* NiSi2O5 [Pmn2_1, No. 31]: ML-r²SCAN+U largest atomic moment 1.7 μB
* Sr2MgZr2IrO10 [Fm-3m]: ML-r2SCAN hydrostatic bulk modulus 159 GPa
* Li3TaSeTe3 [R3m, No. 160]: ML-r²SCAN+rVV10 shifted to the HSE06 gap birefringence at 589 nm 0.06
* Ba7TmIn28Te14Au2 [P4_2/mnm, No. 136]: ML-r2SCAN permittivity at 633 nm (ε1) 3
* MgScPdGa [F-43m, No. 216]: ML-r2SCAN cohesive energy 3.8 eV/atom
* Zr2CP [P6_3/mmc, No. 194]: ML-r2SCAN resistivity times mean free path 14 ×10⁻¹⁶ Ω m²
* Co6O7 [P-1, No. 2]: ML-r²SCAN+U vibrational free energy (600 K) -46 meV/atom
* BaCaCoIrPd12 [P-1]: ML-r2SCAN transverse sound speed 2.0 km/s
* NaCd3NbO6 [R-3c, No. 167]: ML-r²SCAN and HSE06 reflectance below the gap 0.12
* P3H9N9O2 [P2_1, No. 4]: ML-r²SCAN with spin–orbit coupling valence spin splitting 0.0 meV
* NiPtZn2 [P4/mmm, No. 123]: ML-r2SCAN resistivity times mean free path along worst axis 15 ×10⁻¹⁶ Ω m²
* SrHfPdBi2 [P2_1/m, No. 11]: ML-r2SCAN resistivity times mean free path along best axis 35 ×10⁻¹⁶ Ω m²